Properties predicted by machine learning (not simulated directly)

Calculations on VNbCAs (P6<sub>3</sub>mc) with ML-r2SCAN yield a longitudinal wave velocity of 7.24 km/s.

With ML-r2SCAN+rVV10, we obtain for AgZnInS3 (Cm) a longitudinal wave velocity of 4.48 km/s.

Calculations on Zn<sub>4</sub>LaGe<sub>3</sub> (P4/mmm) with ML-r2SCAN yield a longitudinal wave velocity of 4.33 km/s.

Calculations on MgIr<sub>4</sub>La<sub>2</sub>Si<sub>3</sub> (P-4m2) with ML-r2SCAN yield a longitudinal wave velocity of 4.61 km/s.

With ML-r2SCAN, we obtain for Pd<sub>2</sub>SnAg<sub>18</sub>Sr<sub>3</sub> (I4/mmm) a longitudinal wave velocity of 3.51 km/s.

Calculations on Rh<sub>4</sub>Fe<sub>2</sub>GaAlO<sub>12</sub> (P2<sub>1</sub>/c) with ML-r2SCAN+U yield a longitudinal wave velocity of 7.31 km/s.

Calculations on ScPt3 (Pm-3m) with ML-r2SCAN yield a longitudinal wave velocity of 4.62 km/s.

With ML-r2SCAN, we obtain for Sb<sub>2</sub>Al (I4/mmm) a longitudinal wave velocity of 3.87 km/s.

Calculations on Ag<sub>2</sub>InMgLa<sub>2</sub> (Pmm2) with ML-r2SCAN yield a longitudinal wave velocity of 3.44 km/s.

Calculations on Ni<sub>4</sub>UB (P6/mmm) with ML-r2SCAN yield a longitudinal wave velocity of 5.25 km/s.

Calculations on Rh<sub>3</sub>Mo<sub>2</sub>TcCu<sub>9</sub>V (I4mm) with ML-r2SCAN yield a longitudinal wave velocity of 5.52 km/s.

With ML-r2SCAN, we obtain for Rh<sub>12</sub>La<sub>2</sub>Sb<sub>7</sub> (P-3) a longitudinal wave velocity of 4.68 km/s.

With ML-r2SCAN, we obtain for Sr5V4Ag5Pd6 (P4/mmm) a longitudinal wave velocity of 3.69 km/s.

With ML-r2SCAN, we obtain for Ga<sub>2</sub>AuIrSr (P4/nmm) a longitudinal wave velocity of 3.53 km/s.

Calculations on Zn<sub>6</sub>LaSb<sub>3</sub>As (P-6m2) with ML-r2SCAN yield a longitudinal wave velocity of 3.72 km/s.

With ML-r2SCAN, we obtain for Cr<sub>3</sub>CeN<sub>3</sub> (P-3m1) a longitudinal wave velocity of 6.71 km/s.

Calculations on Sn<sub>2</sub>ZnSr<sub>2</sub> (C2/m) with ML-r2SCAN yield a longitudinal wave velocity of 3.85 km/s.

With ML-r2SCAN, we obtain for Hf<sub>3</sub>SrSiN<sub>6</sub> (Pm) a longitudinal wave velocity of 5.87 km/s.

Calculations on Zr4Ge3Au2O17 (P1) with ML-r2SCAN yield a longitudinal wave velocity of 5.83 km/s.

With ML-r2SCAN, we obtain for Ga<sub>2</sub>CoCa (Cmcm) a longitudinal wave velocity of 4.45 km/s.

Calculations on AlNbIrCa (P-6m2) with ML-r2SCAN yield a longitudinal wave velocity of 4.41 km/s.

Calculations on Al<sub>2</sub>MgNa<sub>3</sub>Sb<sub>2</sub>As<sub>3</sub> (Pm) with ML-r2SCAN+rVV10 yield a longitudinal wave velocity of 4.17 km/s.

Calculations on CaCuBa<sub>2</sub>Sb<sub>2</sub>F<sub>14</sub> (C2/c) with ML-r2SCAN+U yield a longitudinal wave velocity of 3.87 km/s.

With ML-r2SCAN, we obtain for Au<sub>5</sub>Ba<sub>2</sub> (R-3m) a longitudinal wave velocity of 2.63 km/s.

Calculations on Ti3Zn2Hg4 (P42) with ML-r2SCAN yield a longitudinal wave velocity of 3.67 km/s.

With ML-r2SCAN, we obtain for Sn<sub>3</sub>TaSr<sub>3</sub> (C2/m) a longitudinal wave velocity of 3.56 km/s.

With ML-r2SCAN, we obtain for La6Mg7Zn6Ir (C2/m) a longitudinal wave velocity of 3.76 km/s.

With ML-r2SCAN, we obtain for AlHf<sub>4</sub>C<sub>2</sub> (Cmcm) a longitudinal wave velocity of 5.30 km/s.

With ML-r2SCAN, we obtain for Ag<sub>3</sub>PdSc<sub>2</sub> (P3m1) a longitudinal wave velocity of 4.14 km/s.

Calculations on LaCuBe2Se4 (Cmcm) with ML-r2SCAN yield a longitudinal wave velocity of 4.60 km/s.

With ML-r2SCAN, we obtain for Pt<sub>4</sub>BiZn<sub>3</sub>Ca<sub>6</sub>Sr<sub>2</sub> (P1) a longitudinal wave velocity of 3.38 km/s.

Calculations on Al<sub>2</sub>NiGeO<sub>6</sub> (P-3m1) with ML-r2SCAN+U yield a longitudinal wave velocity of 8.48 km/s.